Estimated by a model fitted to DFT

surrogate HSE06 run on HfZrO4 (Pc), W on Hf's site next to Zn on Hf's site, an ordered alloy (remark: shallow levels aren't counted) finished: +4/+3 charge-state transition energy above the VBM = 0.15 eV